Surrogate-model predictions

1. Lu (0001) [P63/mmc]/ZrRu (110) [Pm-3m] stack: ML-estimated r²SCAN+rVV10 interface separation energy 3.48 J/m^2